crystal	method	remark	formation energy per atom (E_form) [eV atom⁻¹]
B26.8Ti11O62.2 glass	ML-r2SCAN+rVV10	a learned potential made the glass	-2.74
Zn27.9Sn13.3In1.7O57.1 glass	ML-r2SCAN+rVV10	a learned potential made the glass	-1.65
Nb17.8Sn11.7Pb1.2O69.2 glass	ML-r2SCAN+rVV10	a learned potential made the glass	-2.42
amorphous Zr59Si41 oxynitride with 11% N	ML-r2SCAN+rVV10	a learned potential made the glass	-3.11
amorphous Sn36Zn25Al23In16 oxide	ML-r2SCAN+rVV10	a learned potential made the glass	-2.05
amorphous Sb15Si18Ta30Se37	ML-r2SCAN+rVV10	a learned potential made the glass	-0.43
tungsten-nickel-boron-phosphorus glass (44 at.% W, 40 at.% Ni, 9 at.% B and 7 at.% P)	ML-r2SCAN	a learned potential made the glass	0.07
Si15.3P13.1Ti2.8O68.8 glass	ML-r2SCAN+rVV10	a learned potential made the glass	-2.69
amorphous Ge31Te51Se18	ML-r2SCAN+rVV10	a learned potential made the glass	-0.01
aluminum-carbon-nitrogen-hydrogen glass (21 at.% Al, 40 at.% C, 20 at.% N and 19 at.% H, ρ = 2.214 g/cm³)	ML-r2SCAN+rVV10	a learned potential made the glass	-0.35
tin-germanium-silicon-sulfur glass (17 at.% Sn, 8 at.% Ge, 10 at.% Si and 65 at.% S)	ML-r2SCAN+rVV10	a learned potential made the glass	-0.40
germanium-silicon-tellurium glass (2 at.% Ge, 77 at.% Si and 21 at.% Te)	ML-r2SCAN+rVV10	a learned potential made the glass	0.16